# Predictions of a model fitted to DFT (not calculations)

crystal	space group	method	ΔEf [eV per atom]
rhombohedral I₆RuSb	R3	ML-r²SCAN+U+rVV10	-0.21